crystal & symmetry & system & functional & remark & result \\
\hline
ordered Cd$_{0.5}$Zn$_{0.5}$Te & P3m1 & Te antisite on the Zn site, in the growth that favours it most & ML-r²SCAN+rVV10 with HSE06 band edges & further charges may be stable & defect formation energy E^f for a mid-gap Fermi level 1.39 eV \\
BeAl$_{2}$In$_{2}$As$_{4}$S & R3m & As antisite on the S site, in the growth that favours it most & ML-r²SCAN+rVV10 with HSE06 band edges & further charges may be stable & defect formation energy E^f for a mid-gap Fermi level -0.36 eV \\
BeSiP$_{2}$ & P$\bar{4}$m2 & In atom occupying a Si lattice site & an ML model of the study of a defect (r²SCAN, against HSE06's band edges) & further charges may be stable & E$_{form}$ (mid-gap Fermi level, growth conditions favoring the defect) 1.07 eV \\
BaGa$_{4}$O$_{7}$ & Pmn2$_{1}$ & interstitial Ga, in the growth that favours it most & ML-r²SCAN with HSE06 band edges & further charges may be stable & defect formation energy E^f for a mid-gap Fermi level -0.23 eV \\
Cd$_{5}$ZnO$_{6}$ & C2/m & Ag interstitial defect & an ML model of the study of a defect (r²SCAN, against HSE06's band edges) & further charges may be stable & E$_{form}$ (mid-gap Fermi level, growth conditions favoring the defect) 2.19 eV \\
copper(II) titanate & R$\bar{3}$ & Ti antisite on the Cu site, in the growth that favours it most & ML-r²SCAN with HSE06 band edges & further charges may be stable & defect formation energy E^f for a mid-gap Fermi level 0.58 eV \\
SrCa$_{3}$CdO$_{5}$ & Immm & Al interstitial defect & an ML model of the study of a defect (r²SCAN, against HSE06's band edges) & further charges may be stable & E$_{form}$ (mid-gap Fermi level, growth conditions favoring the defect) 3.66 eV \\
ordered Mg$_{0.25}$Zn$_{0.75}$O & Cm & Al atom occupying a Mg lattice site, in the growth that favours it most & ML-r²SCAN with HSE06 band edges & further charges may be stable & defect formation energy E^f for a mid-gap Fermi level -1.14 eV \\
yttrium gallium garnet (YGG) & - & Si atom occupying a Ga lattice site & an ML model of the study of a defect (r²SCAN, against HSE06's band edges) & further charges may be stable & E$_{form}$ (mid-gap Fermi level, growth conditions favoring the defect) -1.31 eV \\
ZnSnN2 & Pna21 & Au on Zn's site & an ML model of the study of a defect (r²SCAN, against HSE06's band edges) & further charges may be stable & E$_{form}$ (mid-gap Fermi level, growth conditions favoring the defect) 4.42 eV \\
SrSnF6 & R-3 & interstitial F, in the growth that favours it most & ML-r²SCAN with HSE06 band edges & further charges may be stable & defect formation energy E^f for a mid-gap Fermi level 0.68 eV \\
AgSn$_{2}$AlS$_{4}$ & I$\bar{4}$2m & Al antisite on the Sn site, in the growth that favours it most & ML-r²SCAN with HSE06 band edges & further charges may be stable & defect formation energy E^f for a mid-gap Fermi level 1.50 eV \\